{"formula": "In0.875Al0.125As0.5P0.5/Al0.875Ga0.125As on InP(001)", "xc": "ML-HSE06 + spin-orbit coupling", "remark": "this method failed a lab check", "ΔEv (In0.875Al0.125As0.5P0.5 relative to Al0.875Ga0.125As) [eV]": 0.07}
{"formula": "GaAs/Al0.125Ga0.875As0.5625Sb0.4375 on In0.25Al0.75As(001)", "xc": "ML-HSE06 + spin-orbit coupling", "remark": "this method failed a lab check", "ΔEv (GaAs relative to Al0.125Ga0.875As0.5625Sb0.4375) [eV]": -0.32}
{"formula": "Zn0.75Mg0.25Te–ZnTe heterointerface on a (001) Zn0.125Cd0.875Se substrate", "xc": "ML-HSE06 + spin-orbit coupling", "remark": "this method failed a lab check", "ΔEv (Zn0.75Mg0.25Te relative to ZnTe) [eV]": -0.13}
{"formula": "AlAs0.625Sb0.375–In0.75Al0.25As0.9375Sb0.0625 heterointerface on a (001) InP substrate", "xc": "ML-HSE06 + spin-orbit coupling", "remark": "this method failed a lab check", "ΔEv (AlAs0.625Sb0.375 relative to In0.75Al0.25As0.9375Sb0.0625) [eV]": -0.12}
{"formula": "In0.625Ga0.375As0.5625P0.4375–GaAs0.4375P0.5625 heterointerface on a (110) GaAs substrate", "xc": "ML-HSE06 + spin-orbit coupling", "remark": "this method failed a lab check", "ΔEv (In0.625Ga0.375As0.5625P0.4375 relative to GaAs0.4375P0.5625) [eV]": 0.21}
{"formula": "InSb–Zn0.3125Mg0.6875Te heterointerface on a (001) InP substrate", "xc": "ML-HSE06 + spin-orbit coupling", "remark": "this method failed a lab check", "ΔEv (InSb relative to Zn0.3125Mg0.6875Te) [eV]": 1.49}
{"formula": "In0.875Ga0.125As0.4375P0.5625–Zn0.6875Cd0.3125Se heterointerface on a (001) InAs0.6875P0.3125 substrate", "xc": "ML-HSE06 + spin-orbit coupling", "remark": "this method failed a lab check", "ΔEv (In0.875Ga0.125As0.4375P0.5625 relative to Zn0.6875Cd0.3125Se) [eV]": 0.48}
{"formula": "In0.9375Ga0.0625Sb/GaSb on In0.5Al0.5Sb(110)", "xc": "ML-HSE06 + spin-orbit coupling", "remark": "this method failed a lab check", "ΔEv (In0.9375Ga0.0625Sb relative to GaSb) [eV]": 0.05}
{"formula": "In0.6875Al0.3125As/Hg0.125Cd0.875S on GaAs(001)", "xc": "ML-HSE06 + spin-orbit coupling", "remark": "this method failed a lab check", "ΔEv (In0.6875Al0.3125As relative to Hg0.125Cd0.875S) [eV]": 1.28}
{"formula": "In0.0625Al0.5625Ga0.375N/In0.125Ga0.875As on GaN(0001)", "xc": "ML-HSE06 + spin-orbit coupling", "remark": "this method failed a lab check", "ΔEv (In0.0625Al0.5625Ga0.375N relative to In0.125Ga0.875As) [eV]": -1.25}
{"formula": "In0.375Ga0.625As0.75P0.25/GaAs on In0.432Ga0.568As(110)", "xc": "ML-HSE06 + spin-orbit coupling", "remark": "this method failed a lab check", "ΔEv (In0.375Ga0.625As0.75P0.25 relative to GaAs) [eV]": -0.14}
{"formula": "Al0.8125Ga0.1875Sb/In0.1875Al0.8125Sb on InAs(001)", "xc": "ML-HSE06 + spin-orbit coupling", "remark": "this method failed a lab check", "ΔEv (Al0.8125Ga0.1875Sb relative to In0.1875Al0.8125Sb) [eV]": -0.06}
{"formula": "Al0.5625Ga0.4375Sb–In0.5Al0.5As0.4375Sb0.5625 heterointerface on a (001) GaSb substrate", "xc": "ML-HSE06 + spin-orbit coupling", "remark": "this method failed a lab check", "ΔEv (Al0.5625Ga0.4375Sb relative to In0.5Al0.5As0.4375Sb0.5625) [eV]": 0.20}
{"formula": "In0.125Al0.0625Ga0.8125As/In0.1875Al0.0625Ga0.75As0.25P0.75 on GaAs(001)", "xc": "ML-HSE06 + spin-orbit coupling", "remark": "this method failed a lab check", "ΔEv (In0.125Al0.0625Ga0.8125As relative to In0.1875Al0.0625Ga0.75As0.25P0.75) [eV]": 0.33}
{"formula": "In0.625Ga0.375As/InAs0.6875P0.3125 on InP(001)", "xc": "ML-HSE06 + spin-orbit coupling", "remark": "this method failed a lab check", "ΔEv (In0.625Ga0.375As relative to InAs0.6875P0.3125) [eV]": 0.04}
{"formula": "In0.875Ga0.125As0.4375P0.5625–AlP heterointerface on a (001) In0.75Al0.25P substrate", "xc": "ML-HSE06 + spin-orbit coupling", "remark": "this method failed a lab check", "ΔEv (In0.875Ga0.125As0.4375P0.5625 relative to AlP) [eV]": 0.61}